Estimates, from a fitted model

Columns: ML-estimated E_g [electron volts]; ML-estimated thermal conductivity [W/(m K)]; ML-estimated bulk modulus [GPa]; ML-estimated Debye temperature [kelvin]
Er2TiS5, 1.09 1.4 90 329
Fm-3m KYSe2, 3.27 3.3 40 257
In0.204Ga0.796Sb0.88As0.12, 0.54 5.1 57 256
ZnSn0.75Ge0.25P2, 1.70 6.9 75 374
MgSnP2, 1.92 7.8 63 346
ZrP2S7, 2.23 2.2 17 234
AgIn0.39Ga0.61Te2, 1.15 1.1 38 170
TaFeO3, 2.06 3.6 180 413